Surrogate-model predictions

rutile GeO2, indium in place of one germanium atom next to an antimony atom occupying a germanium site
functional: ML-HSE06
neutral-state association energy: 3.84 eV

diamond-cubic Ge [Fd-3m], nearest-neighbor pair of interstitial Ni and As substituting for Ge
functional: surrogate HSE06
binding energy (positive if they attract) (As_Ge(+1) + Ni_i(0) → As_Ge–Ni_i(+1)): -0.01 eV